Machine-learning estimates, not calculations

According to ML-estimated r²SCAN+rVV10, a hexagonal Zr5Si3(0001)/trigonal SrZn2P2(0001) junction (remark: this method failed a lab check: work of separation) has a work of separation of 2.3 J/m^2.

At the ML-estimated r²SCAN+rVV10 level, Fm-3m Co(100) on P63/mmc CuS(0001) shows a work of separation of 3.34 J/m^2.

According to ML-estimated r²SCAN+rVV10, Fm-3m YSe(100) on I4/mmm Cs2HgO2(001) (remark: this method failed a lab check: work of separation) has a work of separation of 0.3 J/m^2.

According to ML-estimated r²SCAN+rVV10, a tetragonal ditungsten boride (001)/cubic MgAu(111) junction has a work of separation of 3.22 J/m^2.